# Learned estimates of DFT results for real and hypothetical materials (not first-principles results)

orthorhombic Ga2Ag5PPt12 (Cccm) was studied in ML-DFT (r2SCAN), where its interband contribution to ε2 at 0.5 eV equals 98.